Surrogate-model predictions

Within estimated hybrid DFT (HSE06), interstitial Mo diffusion in titanium dioxide (space group I41/amd) (anatase, net charge +6) is found to have a migration barrier of 2.1 eV. Sn migration by the interstitial mechanism in CaF2 (space group Fm-3m) (fluorite-type, charge 0) was studied in ML-DFT (r2SCAN), where its migration barrier equals 0.89 eV. B migration by the interstitial mechanism in C (space group Fd-3m) (diamond-cubic, charge +3) was studied in ML-predicted hybrid DFT (HSE06), where its migration barrier equals 1.24 eV. Interstitial Cu diffusion in tungsten diselenide (space group P63/mmc) (bulk 2H, singly positive) was studied in ML-estimated DFT (r2SCAN), where its migration barrier equals 0.66 eV. Cu migration by the vacancy mechanism in SiC (space group P63mc) (4H, on C's site, paired with a vacancy of C, charge +2) was studied in ML-estimated hybrid DFT (HSE06), where its migration barrier equals 4.21 eV. Within ML-estimated DFT (r2SCAN), diffusion of the O_{Ta}-V_{Ta} complex in tantalum (space group Im-3m) (bcc) is found to have a migration barrier of 0.98 eV. Within estimated DFT (r2SCAN), Au migration by the interstitial mechanism in Si (space group Fd-3m) (diamond-cubic, charge 0) is found to have a migration barrier of 0.31 eV. Diffusion of the F_{O}-V_{O} complex in scandium oxide (space group Ia-3) (bixbyite, triply positive) was studied in ML-estimated DFT (r2SCAN), where its migration barrier equals 1.07 eV. Interstitial Ba diffusion in strontium titanate (space group I4/mcm) (tetragonal, doubly positive) was studied in ML-predicted hybrid DFT (HSE06), where its migration barrier equals 1.6 eV. Interstitial Ar diffusion in zinc oxide (net charge 0) was studied in ML-predicted DFT (r2SCAN), where its migration barrier equals 0.84 eV. Interstitial Au diffusion in hafnium oxide (space group Pca21) (polar orthorhombic, singly positive) was studied in ML-DFT (r2SCAN), where its migration barrier equals 1.28 eV. Interstitial Ti diffusion in zirconia (space group P42/nmc) (tetragonal, net charge +4) was studied in ML-estimated DFT (r2SCAN), where its migration barrier equals 2.5 eV. Ge migration by the interstitial mechanism in Ga2O3 (space group C2/m) (β-phase, charge 0) was studied in ML-predicted hybrid DFT (HSE06), where its migration barrier equals 0.52 eV. Interstitial Ti diffusion in hafnium silicate (space group I41/amd) (zircon-type, singly positive) was studied in ML-predicted hybrid DFT (HSE06), where its migration barrier equals 0.49 eV. Interstitial Y diffusion in ordered Hf0.5Zr0.5O2 (space group Pc) (ordered ferroelectric, triply positive) was studied in ML-estimated DFT (r2SCAN), where its migration barrier equals 2.31 eV. Within estimated DFT (r2SCAN), In migration by the interstitial mechanism in LiTaO3 (space group R3c) (rhombohedral, charge +3) is found to have a migration barrier of 2.11 eV. Within ML-predicted hybrid DFT (HSE06), N migration by the vacancy mechanism in GaP (space group F-43m) (zinc-blende, on P's site, paired with a vacancy of P, charge +1) is found to have a migration barrier of 2.81 eV. Diffusion of the Hf_{Ga}-V_{Ga} complex in gallium antimonide (doubly negative) was studied in ML-estimated DFT (r2SCAN), where its migration barrier equals 1.97 eV. Si migration by the interstitial mechanism in Y2O3 (space group Ia-3) (bixbyite, charge -2) was studied in ML-DFT (r2SCAN), where its migration barrier equals 1.55 eV. Within ML-predicted DFT (r2SCAN), interstitial N diffusion in germanium dioxide (space group P3121) (α-quartz, singly positive) is found to have a migration barrier of 1.38 eV. F migration by the vacancy mechanism in GaAs (space group F-43m) (zinc-blende, on As's site, paired with a vacancy of As, charge +3) was studied in ML-predicted DFT (r2SCAN), where its migration barrier equals 2.31 eV. Diffusion of the N_{Te}-V_{Te} complex in cadmium telluride (singly positive) was studied in ML-estimated hybrid DFT (HSE06), where its migration barrier equals 1.51 eV. Ta migration by the interstitial mechanism in Al2O3 (space group C2/m) (θ-phase, charge +2) was studied in surrogate hybrid DFT (HSE06), where its migration barrier equals 1.44 eV. Interstitial Zr diffusion in YAG (space group Ia-3d) (garnet, doubly positive) was studied in estimated hybrid DFT (HSE06), where its migration barrier equals 1.36 eV. Interstitial W diffusion in gallium nitride (singly positive) was studied in ML-estimated hybrid DFT (HSE06), where its migration barrier equals 1.32 eV. Interstitial S diffusion in cuprous oxide (space group Pn-3m) (cuprite, doubly negative) was studied in surrogate DFT (r2SCAN), where its migration barrier equals 0.38 eV. Ni migration by the interstitial mechanism in InP (space group F-43m) (zinc-blende, charge 0) was studied in ML-predicted hybrid DFT (HSE06), where its migration barrier equals 0.67 eV. Within ML-estimated hybrid DFT (HSE06), N migration by the vacancy mechanism in YF3 (space group Pnma) (orthorhombic, on F's site, paired with a vacancy of F, charge -1) is found to have a migration barrier of 0.86 eV. Within surrogate DFT (r2SCAN), diffusion of the Se_{Ni}-V_{Ni} complex in nickel is found to have a migration barrier of 1.25 eV. Within ML-estimated DFT (r2SCAN), interstitial Fe diffusion in ordered Si0.5Ge0.5 (space group F-43m) (ordered zinc-blende, triply positive) is found to have a migration barrier of 0.91 eV. Within surrogate DFT (r2SCAN), diffusion of the Ge_{Mg}-V_{Mg} complex in magnesium oxide (net charge 0) is found to have a migration barrier of 2.63 eV. Diffusion of the Ga_{Ni}-V_{Ni} complex in nickel disilicide (space group Fm-3m) (fluorite-type) was studied in ML-estimated DFT (r2SCAN), where its migration barrier equals 3.42 eV.